A fitted model's guesses for possibly hypothetical materials:

ML-r2SCAN run on Ca2Nb2O7 (P21) finished: K0 = 123 GPa
ML-r2SCAN run on Co₃O₈Sr₂ (No. 2) finished: K0 = 132 GPa